Q: What does ML-DFT (r2SCAN) give for amorphous Fe41B43P16 (remark: a learned potential made the glass; the modulus is about 15% above a fully relaxed glass's)?
A: The Young's modulus is 197 GPa.